Neural-network predictions.

| Compound | Symmetry | Case | Theory | Remark | Result |
|---|---|---|---|---|---|
| junction between potassium tantalate and AgNb₀.₅Ta₀.₅O₃ on Sr₀.₅Pb₀.₅Sn₀.₅Ti₀.₅O₃(001) | - | - | an ML model of a dielectric-dependent hybrid+SOC | this method failed a lab check | valence band offset ΔE_v (positive if lower in AgTa₀.₅Nb₀.₅O₃) -0.74 eV |
| gallium(010) coating on Al-terminated 211 MAX-type Ti₂AlN(0001) | - | - | ML-r2SCAN+rVV10 | this method failed a lab check | interfacial work of separation 2.10 J m-2 |
| LaBiCu₂O₂Se₂ | No. 99 | fluorine-on-oxygen substitution (F_{O}) | ML-HSE06 hybrid DFT | further charges may be stable | (+/0) CTL above the VBM 1.02 eV |
| amorphous SiO2/HfO2 with an oxide layer of 75% Li and 25% Ho | - | - | ML-r2SCAN meta-GGA | a learned potential made the glass; this method failed a lab check; the HfO2 is largely crystalline | ΔVt -0.757 V |
| CoNbO₄ | No. 2 | gallium-on-cobalt substitution (Ga_{Co}) | ML-PBE0 | further charges may be stable | (0/−) CTL above the VBM 3.24 eV |
| platinum(111)/ML lead iodide | - | - | ML-r2SCAN+rVV10 | - | unrelaxed work of separation W_sep 0.57 J m-2 |
| Ac₂Ce₂O₇ | No. 227 | - | ML-r2SCAN meta-GGA | - | compression modulus 139 GPa |
| CsAlSn₄S₁₀ | No. 2 | - | ML-r2SCAN+rVV10 | - | compression modulus 29.0 GPa |
| amorphous B82Ag18 oxide | - | - | ML-r2SCAN+rVV10 | a learned potential made the glass | ρ 2.96 g/cc |
| Zr5Si3 on AlGaN2(000-1) | - | - | ML-r2SCAN with HSE06 band edges | this method failed a lab check | φ_Bn 1.73 eV |
| junction between Ga₀.₈₇₅Al₀.₁₂₅Sb and Ga₀.₉₃₇₅In₀.₀₆₂₅Sb on GaSb(001) | - | - | ML-HSE06+SOC | this method failed a lab check | valence band offset ΔE_v (positive if lower in In₀.₀₆₂₅Ga₀.₉₃₇₅Sb) -0.08 eV |
| tetragonal praseodymium oxyiodide (001)/triclinic HZO(001) [baddeleyite (001)] heterojunction | - | - | ML-r2SCAN+rVV10 with HSE06 band edges | 4f levels left out | valence band offset ΔE_v (positive if lower in HfZrO₄) 1.01 eV |
| C₁₆H₁₃Cl | No. 2 | - | ML-r2SCAN+rVV10 | - | average electron effective mass 4.7 m0 |
| a-P₁₆Se₄Te₈₀ | - | - | ML-r2SCAN with HSE06's shift | a learned potential made the glass; this method failed a lab check | estimated Tauc gap energy E_T 0.51 eV |
| (2 2 1)-oriented Y₅Cd₄Pt surface | No. 123 | - | ML-r2SCAN meta-GGA | - | electron work function 3.32 eV |
| junction between ZnSe₀.₅₆₂₅S₀.₄₃₇₅ and GaAs₀.₃₁₂₅P₀.₁₈₇₅Sb₀.₅ on InP(001) | - | - | ML-HSE06+SOC | this method failed a lab check | conduction band offset ΔE_c (positive if lower in ZnS₀.₄₃₇₅Se₀.₅₆₂₅) 0.03 eV |